{"formula": "SrLi2Pd4S9", "sg": "P2_1, monoclinic", "xc": "ML-HSE", "estimated energy gap [eV]": 1.75}
{"formula": "Rb6Be5Br2Cl14", "sg": "I4mm, tetragonal", "xc": "ML-DD-RSH-CAM with spin-orbit coupling", "estimated energy gap [eV]": 8.48}
{"formula": "Ta12WO33", "sg": "C2, monoclinic", "xc": "ML-HSE", "estimated energy gap [eV]": 3.88}
{"formula": "CsRbV2Cl8", "sg": "R-3, rhombohedral", "xc": "ML-HSE", "estimated energy gap [eV]": 3.16}
{"formula": "RbSH", "sg": "I4/m, tetragonal", "xc": "ML-DD-r2SCANH with spin-orbit coupling", "estimated energy gap [eV]": 6.27}
{"formula": "Li2GaBS4", "sg": "Pc, monoclinic", "xc": "ML-HSE", "estimated energy gap [eV]": 4.28}
{"formula": "Ba2PdGe", "sg": "R3m, rhombohedral", "xc": "ML-HSE", "estimated energy gap [eV]": 0.00}
{"formula": "Cu2ZnSiSeO3", "sg": "Cm, monoclinic", "xc": "ML-DD-r2SCANH with spin-orbit coupling", "estimated energy gap [eV]": 2.23}